# Machine-learning estimates for materials that may not exist (not simulated directly)

We ran ML-r2SCAN shifted to the HSE06 gap on CaSn(AsO₄)₂ [C2/m, No. 12] and found that its static refractive index n(0) is 1.75.